ML estimates for real and hypothetical materials.

CdMnGe2O6 in R3
functional: ML-HSE06, on the structure from r²SCAN
ε_inf: 3.93

K2CrO4 (potassium chromate(VI)) in Cmcm
functional: ML-HSE06
ε_inf: 2.62

K2CdZrTeSeS2 in Cc
functional: ML-r²SCANh
ε_inf: 4.66

AlGaRh2O6 in C2/c
functional: ML-HSE06
ε_inf: 5.27

Mg3Ga3NbSi2O14 in P4mm
functional: ML-r²SCAN
ε_inf: 3.31

Zn3Cd2Te5Pt5O30 in I-42m
functional: ML-r²SCAN
ε_inf: 5.43

AgSb2O3F in P21/m
functional: ML-r²SCAN and r²SCAN+rVV10
ε_inf: 4.53

CuGeO3 in Ima2
functional: ML-r²SCAN and r²SCAN+rVV10
ε_inf: 3.72

Bi2Si2O7 in P-1
functional: ML-HSE06
ε_inf: 3.81

Rb4LiCd8TeBr19 in P1
functional: ML-HSEsol
ε_inf: 3.45

TbAgS2 in I41md
functional: ML-r²SCAN
ε_inf: 6.99

NaSmTiO4 in P4/nmm
functional: ML-HSE06
ε_inf: 3.87

Li2Cu2US4 in C2/m
functional: ML-r²SCAN
electronic contribution to the dielectric constant from r2SCAN: 7.07

Cu2WS7 in Cm
functional: ML-HSE06
ε_inf: 5.55

Ca2Y2Al4O11 in Cm
functional: ML-r²SCAN
electronic contribution to the dielectric constant from r2SCAN: 3.51

LiPuHfS4 in Imma
functional: ML-r²SCAN
electronic contribution to the dielectric constant from r2SCAN: 6.58